# Values estimated by a neural network for materials that may not exist (not calculations)

crystal; symmetry; functional; largest effective e31 of a substrate-clamped film [C/m2]
ZnBe3Se4; P-43m, No. 215; ML-r²SCAN; 0.167
Ba2MnSiO2F8; P3, No. 143; ML-r²SCAN; 0.40
bismuth oxyfluoride; Cc, No. 9; ML-r²SCAN+rVV10 and r²SCAN; 2.66
magnesium zirconate; R3c, No. 161; ML-r²SCAN; 0.89
AuLi5Te8; P-42m, No. 111; ML-r²SCAN+rVV10 and r²SCAN; 0.253
MnIn2Se2O2; C2; ML-r²SCAN+rVV10 and PBEsol+U; 0.48
SnSiAs2; P-4m2; ML-r²SCAN+rVV10 and r²SCAN; 0.161
SrMg3O4; P-62c; ML-r²SCAN; 0.50
CrMnPO6; P42nm, No. 102; ML-r²SCAN+U and HSE06; 0.267
Sr4Be3Ge3O12Se; P-43n; ML-r²SCAN; 0.293
CdZnO2; P-4m2, No. 115; ML-r²SCAN; 1.21
KYGeS4; R3, No. 146; ML-r²SCAN; 0.164
Ba3P4; Fdd2, No. 43; ML-r²SCAN+rVV10 and r²SCAN; 0.120
MgGe7P10; P1, No. 1; ML-r²SCAN; 0.179
LiInV2O7; P21, No. 4; ML-r²SCAN; 0.43
Ga7S10; R32, No. 155; ML-r²SCAN; 0.095